Estimated by a model fitted to DFT

We ran estimated HSE06 on a complex of Li at a Hf site and Mg at a Hf site in ferroelectric orthorhombic HfO2 and found that its binding energy (positive if they attract) (Li_Hf(-3) + Mg_Hf(-2) → Li_Hf–Mg_Hf(-5)) is -0.82 eV.